Y2O2S (space group P-3m1); ML-DFT (r2SCAN); ZPE 53.4 meV per atom
MgMn2F6 (space group P-31m); ML-r2SCAN+U; ZPE 49.9 meV per atom
K3IF8 (space group P1); ML-DFT (r2SCAN); ZPE 39.7 meV per atom
MgNbSbH4O4 (space group R-3m); ML-r2SCAN+rVV10; ZPE 132 meV per atom
ordered Ca0.5Sr0.5Te2 (space group P4/nbm); ML-r2SCAN+rVV10; ZPE 19.4 meV per atom
MnO7P2Sr (space group P21/c); ML-r2SCAN+U; ZPE 87 meV per atom
Ba2Be2CaCs2O8 (space group Amm2); ML-DFT (r2SCAN); ZPE 59.6 meV per atom
CO3V (space group R-3m); ML-r2SCAN+rVV10; ZPE 107 meV per atom